Estimates, from a fitted model

For each compound: ML-estimated energy gap [electron volts]; ML-estimated formation enthalpy [eV/atom]; ML-estimated point of fusion [K]; ML-estimated thermal conductivity [W m⁻¹ K⁻¹]
Cs₀.₁₅K₀.₈₅PrTe₂, 2.2 -1.60 1497 1.4
Mg₀.₂₄Mn₀.₇₆SiN₂, 3.7 -1.11 1925 9
NaPr₀.₀₂Gd₀.₉₈Se₂ (space group R3̄m, no. 166), 3.0 -1.90 1667 2.0
Mg(DySe₂)₂, 2.5 -1.92 1759 2.3
MnBi₂O₄ (space group P4̄2₁c, no. 114), 2.0 -1.49 1179 1.6
Rb₂Zn(GeSe₃)₂, 2.2 -0.82 926 0.72
CsTbCoS₃, 1.6 -1.57 1483 1.1
K2HgGe3Se8, 2.2 -0.61 812 0.58
SrCdSi₀.₆Ge₀.₄S₄, 3.4 -1.25 1308 0.9
Na₆PS₅Br, 3.3 -1.25 1028 1.0
Ba₂InSbO₆, 3.1 -2.51 2087 5.9
SiN, 3.8 -1.19 1840 100
Li₂GeTe₃, 0.78 -0.60 771 1.6
Ga₁.₇₆Sb₀.₂₄Se₀.₁₅, 0.77 -0.14 621 7.6
Ga₀.₇₅Al₀.₂₅F₃, 8.7 -3.23 1135 6.6
Sr₁.₈Ba₇.₂Hf₃Sn₂Se₁₉, 1.7 -1.79 1510 0.52